Approximate values: calculated results with some random noise added.

[approximate HSE06 hybrid DFT] The ΔE_seg (bulk Ge → interface) for a substitutional B impurity (Ge or Si site) at the Ge-on-Si(110) interface (1.59×10¹⁴ per cm²) is 0.15 eV.
The approximate r2SCAN meta-GGA functional places the E(solute at interface) − E(solute in bulk Si0.5Ge0.5) for Sn in place of Ge or Si at the interface of Si0.5Ge0.5 on Ge(001) (0.78×10¹⁴ per cm²) (remark: the alloy is an ordered stand-in) at about -0.1 eV.
According to approximate r2SCAN (Ansatz, on a learned potential's structure, mesh ang: 32), the energy of segregation per defect for a Σ13(134) grain boundary in Rh with O in hole 2 equals -1.56 eV.
We report the approximate r2SCAN meta-GGA unrelaxed work of separation for a largely disordered Ta3Sr/a-Al2O3 gate stack, with 7 interfacial O atoms per nm² (remark: a learned potential made the glass) as about 2.35 J/m².
For a system consisting of monolayer SnO on TaSe2, the approximate r2SCAN+rVV10 unrelaxed work of separation W_sep is about 0.09 J/m².
The approximate r2SCAN+rVV10 with HSE06 band edges valence-band edge of Lu2WO6 above that of Si2N2O for Lu2WO6(101) [P2/c]/Si2N2O(110) [Cmc2_1] is about -1.39 eV.
Our approximate r2SCAN meta-GGA estimate of the minimum energy found with respect to the nearest pair for charge -3 and defect–defect distance 6.13 Å for a complex of substitutional Si on the Sb site and Ga on the Sb site in zinc-blende GaSb (F-43m, no. 216) is -0.2 eV.
With approximate HSE06 hybrid DFT, the energy for Al-site substitution in the second AlN atomic layer with respect to the main interfacial site for a substitutional In impurity (Al or Ga site) at the AlN/GaN(0001) interface (2.85×10¹⁴ per cm²) is about 0.0 eV.
What does approximate r2SCAN meta-GGA give for the relative energy E_rel at the aluminum site in the 1st atomic plane of Al0.5Ga0.5As (main interface site taken as zero) of a substitutional Be impurity (Al or Ga site) at the Al0.5Ga0.5As/GaAs(001) interface (1.56×10¹⁴ per cm²)? 0.09 eV.
[approximate r2SCAN meta-GGA] The single-vacancy formation energy for vacancy-assisted diffusion of substitutional vanadium on Nb sites in Nb (Im-3m, no. 229, bcc) is 3.0 eV.
In approximate r2SCAN+rVV10 with HSE06 band edges, the valence-band edge of SiH above that of BiOCl associated with the 2D heterostructure BiOCl/SiH (remark: this method failed a lab check: barrier for holes) is about 2.73 eV.
